- dibarium titanate (Ba2TiO4) in Fddd, V_Ti defect, in the growth that favours it most: ML-r²SCAN with HSE06 band edges (remark: further charges may be stable) formation energy with Fermi level in mid gap 3.07 eV